Rough figures, taken from calculations and perturbed at random

| compound | symmetry | case | method | remark | result |
|---|---|---|---|---|---|
| cubic indium oxide | - | zinc–nitrogen complex (Zn_In–N_O) | approximate HSE | at or just beyond a band edge in HSE06 | (−2/−1) defect level above the top of the valence band 2.8 eV |
| α-quartz silica | #154 | zirconium–sulfur complex (Zr_Si–S_O) | approximate HSE | - | association energy ((S_O-Zr_Si)× from S_O× + Zr_Si×, positive = bound) -0.14 eV |
| zincblende cadmium telluride | #216 | diffusion of the P_Te-V_Te complex, 1+ charge state | approximate r²SCAN | - | migration energy (Em) for three-dimensional transport 1.98 eV |
| zincblende zinc selenide | #216 | gold interstitial migration, 1+ charge state | approximate r²SCAN | - | migration energy (Em) for three-dimensional transport 0.19 eV |
| 4H-silicon carbide | #186 | diffusion of the N_Si-V_Si complex, 2- charge state, unpaired electrons: 1 | approximate r²SCAN | - | migration energy for two-dimensional diffusion in the (0 0 1) plane 5.92 eV |
| beta-silicon nitride | - | oxygen–carbon complex (O_N–C_N) | approximate HSE | the host may rearrange around O_N(0) | association energy (neutral pair from neutral constituents, positive = bound) 2.27 eV |
| corundum (alumina) | - | zinc–magnesium complex (Zn_Al–Mg_Al) | approximate HSE | - | (−2/−1) defect level above the top of the valence band 2.17 eV |
| monoclinic gallium oxide | - | vacancy–fluorine complex (V_O–F_O) | approximate HSE | - | association energy (neutral pair from neutral constituents, positive = bound) 0.15 eV |
| C (carbon) | #227 | tin–boron complex (Sn_C–B_C) | approximate HSE | - | association energy ((B_C-Sn_C)• from B_C′ + Sn_C× + 2 h⁺, positive = bound) 2.72 eV |
| sinoite (disilicon dinitride oxide) | - | vacancy–fluorine complex (V_N–F_O) | approximate HSE | F_O–v_N(+4) may not be converged; F_O–v_N can rearrange into a lower defect; at or just beyond a band edge in HSE06 | (+2/+4) defect level above the top of the valence band -0.62 eV |
| m-zirconia | - | silicon–lanthanum complex (Si_Zr–La_Zr) | approximate HSE | the host may rearrange around La_Zr–Si_Zr(+1) | association energy ((La_Zr-Si_Zr)• from La_Zr× + Si_Zr•, positive = bound) 0.54 eV |
| tetragonal germanium dioxide | - | nitrogen–fluorine complex (N_O–F_O) | approximate HSE | - | association energy (EF = Ev + Eg/2, positive = bound) 0.09 eV |
| 2H-WSe2 | P63/mmc | Re on W's site next to a vacancy of Se | approximate HSE | - | (−1/0) defect level above the top of the valence band 1.38 eV |
| zincblende gallium arsenide | #216 | tin–gallium complex (Sn_Ga–Ga_As) | approximate HSE | Ga_As–Sn_Ga(-1) can rearrange into a lower defect | association energy ((Ga_As-Sn_Ga)′ from Ga_As′′ + Sn_Ga•, positive = bound) 0.88 eV |
| rocksalt magnesium oxide | #225 | gold interstitial migration, 1- charge state | approximate r²SCAN | - | migration energy (Em) for three-dimensional transport 1.16 eV |
| HfZrO4 | Pc | Mg on Hf's site next to Si on Hf's site, an ordered alloy | approximate HSE | the host may rearrange around Mg_Hf–Si_Hf(0) | (−2/0) defect level above the top of the valence band 1.16 eV |
| 2H-aluminum nitride | - | zirconium–scandium complex (Zr_Al–Sc_Al) | approximate HSE | - | association energy (EF = Ev + Eg/2, positive = bound) 0.12 eV |
| InP | F-43m | Mo migration by the interstitial mechanism, zinc-blende, charge +1, unpaired electrons: 5 | approximate HSE | The test that the top is a first-order saddle didn't settle | migration energy (Em) for three-dimensional transport 1.13 eV |
| C-type yttrium oxide | - | oxygen–aluminum complex (O_i–Al_Y) | approximate HSE | - | (0/+2) defect level above the top of the valence band 0.99 eV |
| diamond cubic Si | Fd-3m | interstitial C next to interstitial C | approximate HSE | - | association energy ((C_i-C_i)′ from C_i′ + C_i×, positive = bound) 2.99 eV |
| InGaZnO4 | P2/m | interstitial F next to interstitial F, an ordered alloy | approximate HSE | - | (−2/0) defect level below the bottom of the conduction band 0.61 eV |
| ZnTe | F-43m | S migration by the interstitial mechanism, zinc-blende, charge -2 | approximate r²SCAN | - | migration energy (Em) for three-dimensional transport 0.49 eV |
| polar orthorhombic hafnium oxide | #29 | vanadium interstitial migration, 2+ charge state, unpaired electrons: 3 | approximate r²SCAN | r2SCAN's barrier changed by +0.32 eV from the smaller supercell to the larger, so it may not be converged in the cell's size | migration energy barrier along the [0 0 1] direction 3.08 eV |
| rutile tin dioxide | #136 | tantalum interstitial migration, 3+ charge state | approximate r²SCAN | At the lowest form or the saddle a carrier is only weakly bound, and spreads over much of the supercell | migration energy for two-dimensional diffusion in the (0 0 1) plane 1.9 eV |
| α-tin monoxide | #129 | gallium–gallium complex (Ga_Sn–Ga_Sn) | approximate HSE | - | (0/+2) defect level above the top of the valence band 0.25 eV |
| wurtzite GaN | P63mc | C on N's site next to Fe on Ga's site | approximate HSE | - | association energy (neutral pair from neutral constituents, positive = bound) 0.94 eV |
| zincblende gallium phosphide | #216 | hydrogen–magnesium complex (H_i–Mg_Ga) | approximate HSE | - | (−2/0) defect level above the top of the valence band 2.05 eV |
| cubic scandium oxide | #206 | silicon–nitrogen complex (Si_Sc–N_O) | approximate HSE | - | (+4/+5) defect level above the top of the valence band 0.76 eV |